Estimates for ideal, clean interfaces

K2Pt (110) covered by PdSb2 (110)
functional: estimated r²SCAN+rVV10
remark: this method failed a lab check: work of separation
interface separation energy: 1.18 J m-2